Estimated by a model fitted to DFT

When migration of interstitial C in Si3N4 (space group P63/m) (β-phase, charge -2) is calculated with estimated r2SCAN, the kinetic barrier to long-range diffusion is 0.97 eV.

When Mn on interstitial sites carrying total charge +2 in Hf0.5Zr0.5O2 in hafnia's polar orthorhombic form, with Hf and Zr in alternate (001) planes is calculated with surrogate r2SCAN, the migration barrier is 2.42 eV.

When Si_O bound to a nearest-neighbour O vacancy, q = +2 in Al2O3 (corundum) is calculated with ML-estimated r2SCAN, the rate-limiting migration barrier is 2.67 eV.

When Sn migration by the vacancy mechanism in SiC (space group F-43m) (3C, on C's site, paired with a vacancy of C, charge +2) is calculated with surrogate r2SCAN, the diffusion barrier is 7.23 eV.

We ran ML-r2SCAN on Ta interstitial with charge +4 in SnO2 (rutile) and found that its migration barrier is 1.26 eV.

When Ge atom at an interstitial site in the +4 charge state in LaAlO3 (space group R-3c) (rhombohedral) is calculated with ML-estimated r2SCAN, the migration barrier is 1.85 eV.

When Br in interstitial configuration in charge state +1 in zinc-blende GaSb is calculated with estimated r2SCAN, the migration enthalpy is 1.03 eV.

We ran estimated r2SCAN on migration of interstitial As in C (space group Fd-3m) (diamond-cubic, charge +1) and found that its migration barrier is 4.52 eV.